# A fitted model's guesses

ordered LaPd2Ga0.5Al0.5 in No. 164
functional: ML-r²SCAN
volume-normalised absorption cross-section of a small spherical particle in water over 400–700 nm: 23.8 μm²/μm³

Tl2AuNbS4 in No. 70
functional: ML-r²SCAN+rVV10 shifted to the HSE06 gap
RI at 589 nm (along c): 2.99

Ni2CrO5 in No. 12
functional: ML-r²SCAN
electron polaron effective mass: 7.4 m_0

FrNb4Cl11 in No. 51
functional: ML-r²SCAN+rVV10 shifted to the HSE06 gap
refractive index extrapolated to infinite wavelength: 2.49

SrFe(SO4)2 in P-1
functional: ML-r²SCAN+U shifted to the HSE06 gap
refractive index extrapolated to infinite wavelength: 1.68

Ba2Gd2Ru6B6Br in No. 38
functional: ML-r²SCAN
energy change from FM to the most stable non-FM ordering: -2 meV per magnetic atom

Sc4GeTe2 in No. 122
functional: ML-r²SCAN
650 nm reflectance: 38.1 %

MgAl2C2 in No. 164, Zn incorporated on the Mg sublattice, in the growth that favours it most
functional: ML-r²SCAN with HSE06 band edges
remark: further charges may be stable
energy of formation for net charge -1 with the electron chemical potential at the VBM: 4.02 eV